Estimated by a model fitted to DFT

F-43m BeSe(110) on F-43m ZnTe(100) was studied in ML-estimated r²SCAN+rVV10, where its work of interfacial separation equals 0.35 J/m².

AlP(110) on Bi2O3(010) was studied in ML-estimated r²SCAN+rVV10, where its work of interfacial separation equals 0.8 J/m².

Within ML-estimated r²SCAN+rVV10, CoSi2(110) on Ho(10-11) is found to have a work of interfacial separation of 3.68 J/m².

PdSi(101) on SrCO3(100) was studied in ML-estimated r²SCAN+rVV10 (remark: this method failed a lab check: work of separation), where its work of interfacial separation equals 0.66 J/m².

Within ML-estimated r²SCAN+rVV10, Au(100) on TaMoN(001) is found to have a work of interfacial separation of 1.85 J/m².

Within ML-estimated r²SCAN+rVV10, CuAu(101) deposited on Fe2P-type Pd2Si(0001) (remark: this method has passed no lab check, and failed one on pairs that react) is found to have a work of separation (WoS) of 2.58 J/m².

YRh2(110) on ZrB12(110) was studied in ML-estimated r²SCAN+rVV10, where its work of interfacial separation equals 4.79 J/m².

Cu3TaTe4(110) on AlInAs2(112) [zincblende (110)] was studied in ML-estimated r²SCAN+rVV10, where its work of interfacial separation equals 0.7 J/m².